These calculated values have been blurred a little, so none is exact

Q: What does approximate hybrid DFT (HSE06) give for the complex formed by F at an interstitial site and a vanadium dopant on a Si site in 4H-SiC?
A: The complex binding energy (positive if bound) for vanadium<sub>Si</sub><sup>+</sup> + F<sub>i</sub><sup>+</sup> -> (vanadium<sub>Si</sub>-F<sub>i</sub>)<sup>2+</sup> is 1.28 eV.

Task: estimate the approximate hybrid DFT (HSE06) result for the Ti<sub>Mg</sub>-Na<sub>Mg</sub> complex in rock-salt MgO.
Answer: complex binding energy (positive if bound) for Na<sub>Mg</sub><sup>-</sup> + Ti<sub>Mg</sub><sup>2+</sup> -> (Na<sub>Mg</sub>-Ti<sub>Mg</sub>)<sup>+</sup> 1.07 eV

Task: estimate the approximate hybrid DFT (HSE06) result for Si on Hf's site next to interstitial O in HfO2 [Pca21].
Answer: complex binding energy (positive if bound) for Si<sub>Hf</sub><sup>+</sup> + O<sub>i</sub><sup>0</sup> -> (Si<sub>Hf</sub>-O<sub>i</sub>)<sup>+</sup> 0.89 eV

Task: estimate the approximate hybrid DFT (HSE06) result for the Va<sub>O</sub>-C<sub>O</sub> complex in alpha-quartz SiO<sub>2</sub> [P3<sub>2</sub>21, no. 154] (remark: C_O–v_O(+2) has rearranged away from the named sites; the host may rearrange around C_O–v_O(+2); a lower state of C_O–v_O(+2) may be missing; C_O–v_O(+2) may not be converged).
Answer: complex binding energy (positive if bound) for C<sub>O</sub><sup>0</sup> + Va<sub>O</sub><sup>2+</sup> -> (C<sub>O</sub>-Va<sub>O</sub>)<sup>2+</sup> 0.91 eV